formula & space group & theory & result \\
\hline
Mg3Ba12Ga & P4/mmm & ML-r2SCAN & daylight through a 10 nm film 48.2 % \\
La3NiAl & P42/mnm & ML-r2SCAN & magnetisation 0.029 T \\
Mo3(P2O7)2 & P-1 & ML-r²SCAN+U & gap slope with pressure 15 meV/GPa \\
K2Li2SrBi2 & R-3m & ML-r²SCAN+rVV10 shifted to the HSE06 gap & refractive index at 589 nm (across c) 3.81 \\